Cs4NiPdSbP3 in Amm2 by ML-r2SCAN meta-GGA => shear modulus 8.1 GPa
monoclinic LaAu₂O₄ in No. 15 by ML-r2SCAN meta-GGA => shear modulus 44.3 GPa
tetragonal potassium tetraoxorhenate(VII) in No. 110 by ML-r2SCAN meta-GGA => shear modulus 9.7 GPa
monoclinic Ba₄TiCrGeS₁₀ in No. 11 by ML-r²SCAN+rVV10 => shear modulus 20.4 GPa
CuCo2O4 in P21/c by ML-r²SCAN+U => shear modulus 96 GPa
tetragonal HfTaRh₄Al₂ in No. 123 by ML-r2SCAN meta-GGA => shear modulus 56 GPa
tetragonal MgBe₈Ni₁₀Sn in No. 123 by ML-r2SCAN meta-GGA => shear modulus 90 GPa
tetragonal Th₄HgMn₂ in No. 139 by ML-r²SCAN+rVV10 => shear modulus 29.2 GPa
monoclinic Ti₁₅MnGe₁₆ in No. 8 by ML-DFT-LDA => shear modulus 74 GPa
orthorhombic Sr₂CaIrSi₄ in No. 38 by ML-r2SCAN meta-GGA => shear modulus 38.9 GPa
tetragonal HfTaVO₆ in No. 102 by ML-r²SCAN+U => shear modulus 98 GPa
tetragonal GdInAl₂₂Ge₆O₄₈ in No. 99 by ML-r2SCAN meta-GGA => shear modulus 128 GPa
orthorhombic MgAl₃Ge₂₄Pt₁₂ in No. 71 by ML-r2SCAN meta-GGA => shear modulus 38.6 GPa
trigonal CsBiTe₂ in No. 164 by ML-r²SCAN+rVV10 => shear modulus 15.3 GPa
tetragonal Ca₂YIn₉ in No. 123 by ML-r2SCAN meta-GGA => shear modulus 25.3 GPa
orthorhombic MgScAlS₄ in No. 74 by ML-r2SCAN meta-GGA => shear modulus 38.7 GPa